Ba3ScHO4 (space group Pnma) | ML-HSE06 | predicted E_gap 4.88 eV
AgMnTiS4 (space group Imma) | ML-HSE06 | predicted E_gap 0.00 eV
CaZnUO5 (space group C2/c, #15) | ML-HSE06 | predicted E_gap 3.85 eV
CaHg2BO4 (space group I-42m, #121) | ML-HSE06 | predicted E_gap 0.00 eV
W3MoTe2Se4S2 (space group P3m1) | ML-HSE06 | predicted E_gap 0.17 eV
KAgHgGeS4 (space group I-4) | ML-QSGW | predicted E_gap 2.48 eV
Er2SiBr2 (space group P-3m1, #164) | ML-HSE06 (remark: 4f levels left out) | predicted E_gap 0.31 eV
Ba2Cu2B21C7 (space group C2/m, #12) | ML-HSE06 | predicted E_gap 0.00 eV
Ti2CdAgN (space group P4/mmm, #123) | ML-HSE06 | predicted E_gap 0.00 eV
Ba2SbAsF10 (space group P-3c1, #165) | ML-G0W0 with spin-orbit coupling | predicted E_gap 7.22 eV
P2O3 (space group C2/m, #12) | an ML model of an optimally tuned hybrid | predicted E_gap 5.75 eV
BiPSe3 (space group C2/m) | ML-HSE06 | predicted E_gap 1.01 eV